Approximate values from a learned model for possibly hypothetical materials.

Task: estimate the ML-r2SCAN+rVV10 and r2SCAN result for Al1 In1 Se2 Te2 Zn1 (space group P1, No. 1).
Answer: maximum TSM electromechanical coupling k² 0.8 %

Task: estimate the ML-r²SCAN result for the Y-Ni-Nb compound Y4NiNb3 (space group Amm2, No. 38).
Answer: mean atomic volume 23.8 Å^3/atom

Q: What does ML-HSE give for YMnZrO5 (yttrium manganese zirconium oxide) (space group I4_1/amd, No. 141)?
A: The predicted smallest direct gap is 3.00 eV.

Q: What does ML-r²SCAN give for B1 Ga7 Gd8 O24 (space group P-1, No. 2)?
A: The splitting between the lowest and second-lowest conduction bands is 0.22 eV.

Task: estimate the ML-r²SCAN result for Sn3Pt7Ag2 (space group R-3m).
Answer: visible transmittance T_vis at a film thickness of 10 nm 23.9 %

Q: What does ML-r²SCAN give for Fr3 O22 Rb1 Tl12 Zn2 (space group P2_1, No. 4)?
A: The mass-specific isochoric heat capacity at 298 K is 0.231 kJ/(kg K).

Q: What does ML-r²SCAN give for the Ca-Ni-Rh compound Ca2NiRh3 (space group R-3m, No. 166) (remark: probably metallic, and in good metals electrons carry most of the heat)?
A: The theoretical minimum κ_L is 0.89 W/m-K.

Task: estimate the ML-r²SCAN result for Be4 Fe3 Ge4 P21 Sr2 (space group Pmmm, No. 47).
Answer: Fermi-level spin polarization magnitude 16.0 %

Task: estimate the ML-r2SCAN+U result for Cr1 Hf1 O6 Sb1 (space group P4_2nm, No. 102).
Answer: in-plane (ab) electron effective mass 1.35 m_e

Task: estimate the ML-r2SCAN+rVV10 result for Eu1 H2 I2 Ra1 (space group P4mm, No. 99).
Answer: predicted band-gap energy (incl. SOC) 0.55 eV

Task: estimate the ML-r²SCAN result for MgFe4P3 (magnesium iron phosphide) (space group P4/mmm, No. 123).
Answer: lateral contraction ratio ν 0.218

Q: What does ML-r2SCAN+rVV10 give for O3 P2 Pb1 Se3 (space group R3, No. 146)?
A: The dE_g/dP is -76 meV/GPa.